Values estimated by a neural network for known or invented materials:

amorphous Sn–W–Ga–O (22.3 at.% Sn, 6.1 at.% W, 3.5 at.% Ga and 68.1 at.% O) was studied in ML-r2SCAN+rVV10 (remark: a learned potential made the glass), where its bond length (mean) equals 2.010 Å.
non-crystalline Nb$_{0.92}$Zr$_{0.08}$O$_{2.46}$ was studied in ML-r2SCAN+rVV10 (remark: a learned potential made the glass), where its bond length (mean) equals 1.971 Å.
non-crystalline Al$_{52}$N$_{48}$ (mass density 2.795 g cm⁻³) was studied in ML-r2SCAN+rVV10 (remark: a learned potential made the glass), where its bond length (mean) equals 1.803 Å.
Within ML-r2SCAN+rVV10, non-crystalline Ta$_{0.59}$Hf$_{0.33}$Si$_{0.08}$O$_{2.295}$ (remark: a learned potential made the glass) is found to have a bond length (mean) of 1.993 Å.
non-crystalline Si$_{0.52}$Ge$_{0.31}$Ti$_{0.17}$O$_2$ was studied in ML-r2SCAN+rVV10 (remark: a learned potential made the glass), where its bond length (mean) equals 1.688 Å.
Within ML-DFT-r2SCAN, a-Al$_{19}$W$_{67}$Zr$_{14}$ (remark: a learned potential made the glass) is found to have a bond length (mean) of 2.910 Å.
amorphous Si90Ca10 oxynitride with 28% N was studied in ML-r2SCAN+rVV10 (remark: a learned potential made the glass), where its bond length (mean) equals 1.775 Å.
Within ML-r2SCAN+rVV10, amorphous Ti67Fe33 oxide (remark: a learned potential made the glass) is found to have a bond length (mean) of 1.964 Å.